To the reader: each result here is what a machine-learned model estimates the named functional would give, not a calculation or measurement. Some random noise has been added.

This section concerns the Nb(110)/Mo2C(111) (ζ-Fe2N type) boundary decorated with H at a coverage of 0.62 ML (remark: not checked against measurements), whose relaxed work of separation (impurity left on the energetically preferred surface) in ML-DFT-r2SCAN is about 2.91 J/m².
For reference, the ML-DFT-HSE06 complex binding energy (neutral pair from neutral constituents, isolated defects minus complex) for a vacancy of P next to interstitial Ta in zinc-blende GaP (F-43m) is 3.1 eV.
The ML-DFT-HSE06 data give the complex binding energy (energy cost of separating the pair) for neutral pair from neutral constituents for the Re$_{\mathrm{Si}}$-Y$_{\mathrm{Si}}$ associate in diamond cubic Si (#227) as 2.8 eV.
ML-DFT-r2SCAN puts the segregation energy for Se on a host lattice site sitting between the Sr5Ge3 (relaxed from COD 8101451) film and the Si(110) surface (remark: an idealized interface) at -2.9 eV.
The value we adopt for the ML-DFT-r2SCAN segregation energy (best interface site versus semiconductor bulk, negative values favour pile-up) of NbGe2 on Si(111) with interstitial Cl at the interface (remark: an idealized interface) is about -2.54 eV.
The predicted bulk-to-interface segregation energy for an interface between Eu and Si(001) containing one Cl atom in an interstitial position (remark: an idealized interface), using ML-DFT-r2SCAN, is about -7.2 eV.
The ML-DFT-HSE06 prediction for the association energy for neutral defects (energy released on pairing) of the complex formed by substitutional Cl and O at an interstitial site in diamond cubic Si is 1.8 eV.
The table lists the ML-DFT-HSE06 binding energy (neutral pair from neutral constituents, > 0 is attractive) for fluorine at a substitutional site complexed with ruthenium at a substitutional site in diamond cubic elemental silicon as 2.34 eV.
Density functional theory with ML-DFT-HSE06 puts the binding energy for neutral defects (energy cost of separating the pair) for a complex of fluorine at the selenium position and a scandium interstitial defect in 2H-tungsten(IV) selenide (P63/mmc) at 2.1 eV.
Property: Eb (neutral pair from neutral constituents, isolated defects minus complex); system: Au_i–W_Cu in Cu2O (copper oxide) (Pn-3m); ML-DFT-HSE06 value: 3.4 eV.
